# Approximate values from a learned model for possibly hypothetical materials

When Pa5Zn (space group C2/m, #12) is calculated with ML-DFT (r2SCAN), the minimum plasma energy ħω_p is 3.93 eV.